These calculated values have been blurred a little, so none is exact

baddeleyite-type HfO2, first-neighbour pair formed by Si occupying one Hf site and one N atom in an interstitial position by approximate HSE06 → thermodynamic +1/-1 level above the valence band 2.63 eV
alpha-Al2O3 [R-3c], C_Al-V_O complex by approximate HSE06 (remark: a lower state of C_Al–v_O(+4) may be missing; C_Al–v_O(+4) may not be converged; C_Al–v_O(+3) may not be converged; C_Al–v_O can rearrange into a lower defect) → ε(+4/+3) − E_V -0.47 eV